W (111)/single-layer ZrSe2
functional: ML-r²SCAN+rVV10 with HSE06 band edges
remark: this method failed a lab check
φBn: 0.34 eV